{"formula": "Cu(001) on MgAl2O4(001) (spinel structure)", "xc": "ML-r2SCAN+rVV10 with HSE06 band edges", "n-type barrier height [eV]": 3.1}
{"formula": "Pt(001)/orthorhombic perovskite-type LaInO3(100) interface", "xc": "ML-r2SCAN+rVV10 with HSE06 band edges", "n-type barrier height [eV]": 2.0}
{"formula": "TiN(001)/fluorite-type SrF2(111) interface", "xc": "ML-r2SCAN+rVV10 with HSE06 band edges", "n-type barrier height [eV]": 1.8}
{"formula": "Pd(001) on K-ended KMgF3(001) (cubic perovskite structure)", "xc": "ML-r2SCAN+rVV10 with HSE06 band edges", "n-type barrier height [eV]": 5.7}
{"formula": "Pt(001)/rock salt-type MgO(001) interface", "xc": "ML-r2SCAN+rVV10 with HSE06 band edges", "n-type barrier height [eV]": 4.2}
{"formula": "Ag(001) on Cu2O(111) (cuprite structure)", "xc": "ML-r2SCAN+rVV10 with HSE06 band edges", "n-type barrier height [eV]": 0.9}
{"formula": "Pd(111)/rock salt-type CaO(001) interface", "xc": "ML-r2SCAN+rVV10 with HSE06 band edges", "n-type barrier height [eV]": 3.2}
{"formula": "Cd(0001)/fluorite-type CaF2(111) interface", "xc": "ML-r2SCAN+rVV10 with HSE06 band edges", "n-type barrier height [eV]": 3.5}